Surrogate-model predictions

cubic Rh(100) deposited on cubic Ag(100) | ML-r2SCAN+rVV10 | work of separation: 3.05 J/m²
TiSi₂(111) (Fddd) deposited on cubic KCl(100) | ML-r2SCAN+rVV10 (remark: this method failed a lab check: work of separation) | work of separation: 0.27 J/m²
hexagonal SrPd₅(101̄0) deposited on tetragonal WSi₂(001) | ML-r2SCAN+rVV10 | work of separation: 4.19 J/m²
tetragonal KInTe₂(100) deposited on cubic PbSe(111) | ML-r2SCAN+rVV10 | work of separation: 0.29 J/m²
hexagonal Hf(0001) deposited on cubic Mg₂Ge(111) | ML-r2SCAN+rVV10 (remark: this method failed a lab check: work of separation) | work of separation: 1.72 J/m²
cubic Ta(111) deposited on cubic CaO(100) | ML-r2SCAN+rVV10 (remark: this method failed a lab check: work of separation) | work of separation: 1.47 J/m²
rhombohedral Ge₄As₂Te₇(0001) deposited on tetragonal Ba₄Sb₂O(001) | ML-r2SCAN+rVV10 | work of separation: 0.53 J/m²
tetragonal CdSnP₂(100) deposited on cubic MgO(100) | ML-r2SCAN+rVV10 | work of separation: 0.29 J/m²
cubic Na(111) deposited on hexagonal MoSe₂(0001) | ML-r2SCAN+rVV10 (remark: this method failed a lab check: work of separation) | work of separation: 0.7 J/m²
Pm-3m NdZn(110) on Pmn21 WTe2(001) | ML-r2SCAN+rVV10 | work of separation: 1.18 J/m²
orthorhombic Gd₃NbO₇(010) deposited on orthorhombic Bi₂GeO₅(100) | ML-r2SCAN+rVV10 | work of separation: 1.53 J/m²
Pbcn V2C(110) on I41/a HfGeO4(001) | ML-r2SCAN+rVV10 (remark: this method failed a lab check: work of separation) | work of separation: 2.92 J/m²
tetragonal Rb₂HgO₂(001) deposited on monoclinic Cu₂GeS₃(010) | ML-r2SCAN+rVV10 | work of separation: 0.26 J/m²
Pm-3m CsCl(100) on Pnma BaH2(100) | ML-r2SCAN+rVV10 | work of separation: 0.43 J/m²
orthorhombic IrGe(011) deposited on cubic HfMo₂(100) | ML-r2SCAN+rVV10 | work of separation: 4.7 J/m²
tetragonal In(101) deposited on orthorhombic BaAg₂(011) | ML-r2SCAN+rVV10 | work of separation: 1.17 J/m²